Compound & Space group & Case & Functional & Remark & Transition level above valence band (+1/0) [eV] \\
\hline
BaSnF6 & No. 148 & Mn_Sn & ML-DD-RSH-CAM & further charges may be stable & 2.6 \\
BaGeO3 & C2/c & Sb on Ge's site & ML-r2SCAN with HSE06 band edges & further charges may be stable & 3.0 \\
HgS & No. 216 & F_S & ML-HSE & further charges may be stable & 0.4 \\
ordered Ga0.75Sc0.25N & No. 6 & Co_Ga & ML-r2SCAN with HSE06 band edges & further charges may be stable & 0.9 \\
Hf7ZrO16 & P1 & Nb on Hf's site & ML-r2SCAN with HSE06 band edges & further charges may be stable & 3.7 \\
stannite-type Cu2HgSnS4 & - & Al_Sn & ML-r2SCAN with HSE06 band edges & further charges may be stable & 0.0 \\
CuZn2GaSe4 & No. 121 & Cr_Cu & ML-r2SCAN with HSE06 band edges & further charges may be stable & 1.1 \\
KCdAuS2 & P2/c & Ho on Cd's site & ML-DD-RSH-CAM & further charges may be stable; 4f levels left out & 2.9 \\
Mg18BeSe7S12 & No. 215 & Be_Se & ML-DD-RSH-CAM & further charges may be stable & 3.6 \\
TlTmSe2 & No. 166 & H_i & ML-DD-RSH-CAM & further charges may be stable; 4f levels left out & 0.4 \\
ordered W0.875Mo0.125S2 & No. 187 & S_W & ML-r2SCAN+rVV10 with HSE06 band edges & further charges may be stable & 0.1 \\
ordered Mg0.75Zn0.25O & No. 8 & Cl_O & ML-HSE & further charges may be stable & 4.2 \\